Surrogate-model predictions

WC (11-20)/PrH2 (111) by surrogate r²SCAN+rVV10 => work of separation (WoS) 2.66 J/m^2
TaB2 (10-11)/HfB12 (110) by surrogate r²SCAN+rVV10 => work of separation (WoS) 3.36 J/m^2
RuAl(110) on B-ended W2B(001) (CuAl2 structure) by surrogate r²SCAN+rVV10 (remark: this method has passed no lab check, and failed one on pairs that react) => interfacial cleavage energy 4.36 J/m^2
P6/mmm LaGa2(0001) on Pm-3m Po(100) by surrogate r²SCAN+rVV10 => work of separation (WoS) 2.01 J/m^2
Hf2S (0001)/Y2BiO2 (101) by surrogate r²SCAN+rVV10 => work of separation (WoS) 2.21 J/m^2
I4/mmm TiGa3(001) on I-42d SiO2(001) by surrogate r²SCAN+rVV10 (remark: this method failed a lab check: work of separation) => work of separation (WoS) 1.9 J/m^2
ScRh3 (110)/CoSn (10-10) by surrogate r²SCAN+rVV10 => work of separation (WoS) 3.45 J/m^2
ZrGeTe4 (010)/ZnF2 (100) by surrogate r²SCAN+rVV10 => work of separation (WoS) 0.22 J/m^2